rhombohedral ordered Na0.125Li1.875O (space group R3m) / ML-r²SCANh (remark: without LO-TO splitting) / maximum zone-center phonon frequency (no LO-TO splitting) 736 cm-1
tetragonal CaCdSe4Zn2 (space group I-42m) / ML-r2SCAN meta-GGA (remark: without LO-TO splitting) / maximum zone-center phonon frequency (no LO-TO splitting) 244 cm-1
CsLa2Cl2O2F3 (space group P-1) / ML-r2SCAN meta-GGA (remark: without LO-TO splitting) / maximum zone-center phonon frequency (no LO-TO splitting) 917 cm-1
monoclinic F8Mg2Si (space group C2/m) / ML-r2SCAN meta-GGA (remark: without LO-TO splitting) / maximum zone-center phonon frequency (no LO-TO splitting) 772 cm-1
CsClO2 (space group Cmcm) / ML-r²SCANh (remark: without LO-TO splitting) / maximum zone-center phonon frequency (no LO-TO splitting) 868 cm-1
rhombohedral HfMgN3Sc (space group R3m) / ML-r2SCAN meta-GGA (remark: without LO-TO splitting) / maximum zone-center phonon frequency (no LO-TO splitting) 662 cm-1
monoclinic Ba3F14GeKRh (space group C2) / ML-r2SCAN meta-GGA (remark: without LO-TO splitting) / maximum zone-center phonon frequency (no LO-TO splitting) 627 cm-1
triclinic Ag2BaSSiTe3 (space group P1) / ML-r²SCAN+rVV10 (remark: without LO-TO splitting) / maximum zone-center phonon frequency (no LO-TO splitting) 474 cm-1
monoclinic Hf2O6Th (space group P21/c) / ML-r2SCAN meta-GGA (remark: without LO-TO splitting) / maximum zone-center phonon frequency (no LO-TO splitting) 749 cm-1
monoclinic C9Nd2Tb4V6 (space group Cm) / ML-r2SCAN meta-GGA (remark: without LO-TO splitting) / maximum zone-center phonon frequency (no LO-TO splitting) 784 cm-1
hexagonal AuLa3S7Sn (space group P63) / ML-r²SCANh (remark: without LO-TO splitting) / maximum zone-center phonon frequency (no LO-TO splitting) 389 cm-1
CaLaFeWO6 (space group P21) / ML-r²SCAN+U (remark: without LO-TO splitting) / maximum zone-center phonon frequency (no LO-TO splitting) 775 cm-1
tetragonal FGe4Na5O16Y4 (space group I-4) / ML-r2SCAN meta-GGA (remark: without LO-TO splitting) / maximum zone-center phonon frequency (no LO-TO splitting) 812 cm-1
tetragonal Ge3Ti5 (space group I4/mcm) / ML-r2SCAN meta-GGA (remark: without LO-TO splitting) / maximum zone-center phonon frequency (no LO-TO splitting) 355 cm-1
triclinic Ac2Bi4GeS12Th (space group P-1) / ML-r2SCAN meta-GGA (remark: without LO-TO splitting) / maximum zone-center phonon frequency (no LO-TO splitting) 318 cm-1
orthorhombic AsCaMgSbSr (space group Cmc21) / ML-r²SCAN+rVV10 (remark: without LO-TO splitting) / maximum zone-center phonon frequency (no LO-TO splitting) 280 cm-1
triclinic CoCu3F14La2 (space group P1) / ML-PBEsol+U (remark: without LO-TO splitting) / maximum zone-center phonon frequency (no LO-TO splitting) 539 cm-1
monoclinic CaSe4Sn3 (space group P21/c) / ML-HSEsol (remark: without LO-TO splitting) / maximum zone-center phonon frequency (no LO-TO splitting) 207 cm-1
tetragonal AsKZn (space group P4/nmm) / ML-r²SCAN+rVV10 (remark: without LO-TO splitting) / maximum zone-center phonon frequency (no LO-TO splitting) 208 cm-1
monoclinic Ca2GeO4 (space group P21/c) / ML-r2SCAN meta-GGA (remark: without LO-TO splitting) / maximum zone-center phonon frequency (no LO-TO splitting) 812 cm-1
6H-Ba3HoO9Ru2 / ML-r2SCAN meta-GGA (remark: without LO-TO splitting) / maximum zone-center phonon frequency (no LO-TO splitting) 798 cm-1
cubic CuPtSbTi (space group F-43m) / ML-r2SCAN meta-GGA (remark: without LO-TO splitting) / maximum zone-center phonon frequency (no LO-TO splitting) 213 cm-1
MgMn7Zn24S32 (space group Pmn21) / ML-r²SCAN+U (remark: without LO-TO splitting) / maximum zone-center phonon frequency (no LO-TO splitting) 360 cm-1
orthorhombic AlF3H2Rb2 (space group Cmmm) / ML-r2SCAN meta-GGA (remark: without LO-TO splitting) / maximum zone-center phonon frequency (no LO-TO splitting) 1456 cm-1